Estimated by a model fitted to DFT

ML-estimated r2SCAN+rVV10 run on Ag₂O(110) (Pn3̄m) on a PbTiO₃(100) (P4mm) substrate finished: interface separation energy = 1.7 J/m²
ML-estimated r2SCAN+rVV10 run on Y₃Ge₅(011) (Fdd2) on a ZnSnP₂(100) (I4̄2d) substrate (remark: this method failed a lab check: work of separation) finished: interface separation energy = 1.16 J/m²
ML-estimated r2SCAN+rVV10 run on IrO₂(101) (P4₂/mnm) on a CdS(110) (F4̄3m) substrate (remark: this method failed a lab check: work of separation) finished: interface separation energy = 0.92 J/m²
ML-estimated r2SCAN+rVV10 run on MnIr(110) (P4/mmm) on a Dy(0001) (P6₃/mmc) substrate finished: interface separation energy = 3.78 J/m²
ML-estimated r2SCAN+rVV10 run on Ir₃Si(110) (I4/mcm) on a TlCl(100) (Pm3̄m) substrate (remark: this method failed a lab check: work of separation) finished: interface separation energy = 1.3 J/m²
ML-estimated r2SCAN+rVV10 run on Pm-3m TmAu(110) on R-3m KDyS2(0001) (remark: this method failed a lab check: work of separation) finished: interface separation energy = 0.34 J/m²
ML-estimated r2SCAN+rVV10 run on Fm-3m Ca(111) on P63/mmc Ti2AlN(10-10) finished: interface separation energy = 1.31 J/m²
ML-estimated r2SCAN+rVV10 run on W₂C(010) (Pbcn) on a NiGe(011) (Pnma) substrate finished: interface separation energy = 3.29 J/m²
ML-estimated r2SCAN+rVV10 run on R-3m As(0001) on C2/m NbSb2(10-1) finished: interface separation energy = 0.47 J/m²
ML-estimated r2SCAN+rVV10 run on R-3m RbLuS2(10-14) on P3121 GaPO4(10-10) finished: interface separation energy = 0.81 J/m²
ML-estimated r2SCAN+rVV10 run on La(0001) (P6₃/mmc) on an Al₄C₃(0001) (R3̄m) substrate (remark: this method failed a lab check: work of separation) finished: interface separation energy = 1.36 J/m²
ML-estimated r2SCAN+rVV10 run on W(110) (Im3̄m) on a LiI(111) (Fm3̄m) substrate (remark: this method failed a lab check: work of separation) finished: interface separation energy = 0.51 J/m²